According to ML-r2SCAN, EuSc2(SeO3)4 in P2/m has an energy offset ΔE to the next same-spin valence band of 0.01 eV.